Estimated by a model fitted to DFT

Compound, Method, Remark, Work of interfacial separation [J/m2]
I4/mmm NbGa3 (101)/Fm-3m Ni (100), ML-predicted r2SCAN+rVV10, -, 4.08
P63/mmc Pt2Si3 (10-10)/I-4 ZnGa2Te4 (100), ML-predicted r2SCAN+rVV10, this method failed a lab check: work of separation, 0.53
Pm-3m YZn (100)/P-3m1 MgI2 (01-11), ML-predicted r2SCAN+rVV10, this method failed a lab check: work of separation, 0.92
I4/mcm Zr2Ni (101)/P63/mmc Tl (0001), ML-predicted r2SCAN+rVV10, -, 1.99
Pm-3m RuAl(100) on P42/n Zr3Ge(100), ML-predicted r2SCAN+rVV10, -, 5.66
Pmc21 ScAlN2(100) [wurtzite (11-20)] on Pnma SnS(100), ML-predicted r2SCAN+rVV10, -, 1.1
Fm-3m Pd (100)/P6/mmm ZrB2 (11-20), ML-predicted r2SCAN+rVV10, -, 4.54
I4/mmm Y2BiO2 (001)/R-3m Sb2Te3 (0001), ML-predicted r2SCAN+rVV10, this method failed a lab check: work of separation, 2.09